In place of calculations or measurements, all entries below give a machine-learned model's estimate of what the named method would yield. Some random noise has been added.

Our estimated r2SCAN meta-GGA estimate of the interface segregation energy (lowest-energy interface site minus semiconductor bulk site) for the Zr$_{2}$Si (relaxed from COD 2310931)/SiGe(110) interface with an interstitial S atom (remark: an idealized interface) is -2.8 eV.
With the estimated r2SCAN meta-GGA functional, the segregation energy (final minus initial energy as the dopant leaves the semiconductor interior for the best interface site) for ErGa$_{3}$ on Ge(001) with Sn at a site normally held by Ge at the interface (remark: an idealized interface) works out to -0.1 eV.
For substitutional S on the Ge site at the interface between Ca$_{2}$In and Ge(110) (remark: an idealized interface), the segregation energy per atom (most stable interface position minus a position inside the semiconductor) at the estimated r2SCAN meta-GGA level of theory is about -3.7 eV.
If you need the segregation energy for Ga on the Si sublattice at the interface that Si(110) forms with Be (remark: an idealized interface), estimated r2SCAN meta-GGA gives -1.4 eV.
With estimated r2SCAN meta-GGA, the interface segregation energy for substitutional Be on the Ge site at the Ge(110) face beneath a layer of Au (fcc) (remark: an idealized interface) is -0.92 eV.
For reference, the estimated r2SCAN meta-GGA segregation energy (energy change on moving the dopant from inside the semiconductor to its most stable interface site) for one Se atom in place of a host Si atom placed at the Ni$_{2}$Si-on-SiGe(001) interface (remark: an idealized interface) is -1.8 eV.
The segregation energy (minimum dopant energy over interface sites minus its energy within the semiconductor) that estimated r2SCAN meta-GGA assigns to Sn on a host lattice site at the interface between Os and Ge(111) (remark: an idealized interface) is about -0.2 eV.
Our estimated r2SCAN meta-GGA estimate of the interface segregation energy (referenced to the dopant inside the semiconductor, negative if the best interface site attracts it) for the Na/SiGe(110) heterointerface hosting Bi substituting for Si (remark: an idealized interface) is -1.85 eV.
Applied to interstitial Ni placed at the La-on-Si(110) interface (remark: an idealized interface), estimated r2SCAN meta-GGA gives the interfacial dopant segregation energy as -1.5 eV.
Note on Bi on the Si sublattice in the interfacial region of YGa$_{6}$/Si(001) (remark: an idealized interface): energy of segregation (dopant at the optimal interface site minus dopant in the semiconductor) with estimated r2SCAN meta-GGA is -0.8 eV.
This section concerns interstitial Sc at the junction of Re (hcp) and Ge(001) (remark: an idealized interface), whose bulk-to-interface segregation energy in estimated r2SCAN meta-GGA is -3.2 eV.
We report the estimated r2SCAN meta-GGA interfacial dopant segregation energy for a substitutional C atom placed at the NiGa (CsCl type)-on-Si(001) interface (remark: an idealized interface) as -0.2 eV.
